# Approximate values from a learned model for possibly hypothetical materials

## amorphous Al$_{14.6}$Sc$_{10.5}$Si$_{6.8}$Zr$_{5.6}$O$_{62.5}$
ML-r2SCAN+rVV10 results
remark: a learned potential made the glass
per-atom formation energy: -3.39 eV per atom